Estimates from a network trained on simulations (not simulated directly).

Task: estimate the ML-HSE06 result for BaHgSe$_2$ (No. 156).
Answer: electronic permittivity 6.57